Estimated by a model fitted to DFT

Calculations on substitutional Lu on the Sn site and the O monovacancy on neighbouring sites in rutile SnO2 in P42/mnm with ML-estimated HSE06 (remark: shallow levels aren't counted) yield an energy of the +2/+1 transition above the valence band top of 0.08 eV. Calculations on Si substituting for Hf beside C in place of one Hf atom in HfO2 in Pca21 with surrogate HSE06 (remark: shallow levels aren't counted) yield a ε(-4/-6) above the valence band maximum of 5.49 eV. Calculations on a single Li interstitial as a nearest neighbour of the Cl_N substitutional defect in wurtzite GaN with surrogate HSE06 (remark: shallow levels aren't counted) yield a +3/+1 level relative to the VBM of 2.51 eV. With estimated HSE06, we obtain for interstitial H next to an extra, interstitial Li atom in β-Si3N4 in P63/m (remark: shallow levels aren't counted) a thermodynamic +2/0 level above the valence band of 2.33 eV. With ML-predicted HSE06, we obtain for Ge on Al's site next to interstitial Cr in wurtzite AlN in P63mc (remark: shallow levels aren't counted) a +1/0 charge-state transition energy above the VBM of 4.24 eV. With surrogate HSE06, we obtain for the Lu_Si-V_O complex in Si2N2O in Cmc21 (remark: shallow levels aren't counted) a location of ε(-1/-2) above the valence band edge of 6.38 eV. Calculations on substitutional S on the C site and the N_Si substitutional defect side by side in 4H-SiC in P63mc with ML-estimated HSE06 (remark: shallow levels aren't counted) yield an energy of the +2/+1 transition above the valence band top of 0.75 eV. Calculations on a boron vacancy beside titanium at a boron site in BN in F-43m with ML-HSE06 (remark: shallow levels aren't counted) yield a transition level above valence band (-1/-2) of 2.92 eV. With surrogate HSE06, we obtain for Nb substituting for Ga directly beside N at an interstitial site in monoclinic Ga2O3 (remark: shallow levels aren't counted) a ε(0/-1) − E_V of 4.04 eV. With ML-predicted HSE06 hybrid DFT, we obtain for a substitutional zinc atom neighboring vanadium at an interstitial site in cubic diamond (C) (remark: shallow levels aren't counted) a transition level above valence band (0/-1) of 3.34 eV. Calculations on W replacing an Al atom next to interstitial Na in alpha-Al2O3 with ML-predicted HSE06 (remark: shallow levels aren't counted) yield a transition level above valence band (+4/+3) of 2.06 eV. Calculations on a nearest-neighbor pair of a Cl_O substitution and an Ag_Ge substitution in quartz-type GeO2 with ML-HSE06 (remark: shallow levels aren't counted) yield a +1/0 level, VBM-referenced of 0.99 eV. With ML-estimated HSE06, we obtain for one Sn atom in place of a host Zn atom directly beside Na occupying one Ga site in crystalline InGaZnO4, with Ga and Zn ordered in rows (remark: shallow levels aren't counted) a ε(+2/+1) referenced to the valence band edge of 0.18 eV. With ML-predicted HSE06, we obtain for a single P atom replacing Hf and Al substituting for Zr side by side in Hf0.5Zr0.5O2 in hafnia's polar orthorhombic form, with Hf and Zr in alternate (001) planes (remark: shallow levels aren't counted) a 0/-2 ionization level above the VBM of 4.44 eV. Calculations on Se on O's site next to interstitial Li in alpha-quartz SiO2 in P3221 with ML-HSE06 (remark: shallow levels aren't counted) yield a +1/-1 charge-state transition energy above the VBM of 6.2 eV. Calculations on the V_La-Cr_i pair in A-type La2O3 with ML-predicted HSE06 (remark: shallow levels aren't counted) yield a transition level for -2/-3 relative to the VBM of 4.46 eV. Calculations on the Sn_Si-V_Si pair in SiGe, ordered as zinc blende (the real alloy is random) with estimated HSE06 (remark: shallow levels aren't counted) yield a transition level for +1/0 relative to the VBM of 0.1 eV. Calculations on Li at a site normally held by Zr in the first coordination shell of substitutional Be on the Zr site in monoclinic ZrO2 in P21/c with ML-estimated HSE06 (remark: shallow levels aren't counted) yield a ε(0/-1) − E_V of 1.05 eV. With surrogate HSE06, we obtain for the nearest-neighbour configuration of one Al atom in place of a host Ga atom and F occupying one As site in zinc-blende GaAs in F-43m (remark: shallow levels aren't counted) a (0/-2) level measured from the valence band maximum of 1.28 eV. Calculations on Ru substituting for Si next to a Si vacancy in silicon with surrogate HSE06 (remark: shallow levels aren't counted) yield an energy of the 0/-1 transition above the valence band top of 0.91 eV. Calculations on the first-neighbour pair formed by an interstitial Be atom and Si on the Cd sublattice in zinc-blende CdTe in F-43m with surrogate HSE06 (remark: shallow levels aren't counted) yield a transition level above valence band (+2/+1) of 1.45 eV. With ML-estimated HSE06, we obtain for a nearest-neighbor pair of titanium in place of one indium atom and nitrogen in place of one oxygen atom in bixbyite In2O3 in Ia-3 (remark: shallow levels aren't counted) a (+2/0) level measured from the valence band maximum of 1.52 eV. With ML-estimated HSE06, we obtain for an interstitial O atom paired with Ga occupying one As site at nearest-neighbour distance in In0.5Ga0.5As, with In and Ga in alternate (001) planes (the real alloy is mostly random) (remark: shallow levels aren't counted) a transition level above valence band (0/-1) of 0.5 eV. With surrogate HSE06, we obtain for F on O's site next to Ga on Y's site in cubic Y2O3 (remark: shallow levels aren't counted) a transition level above valence band (+1/-1) of 4.69 eV.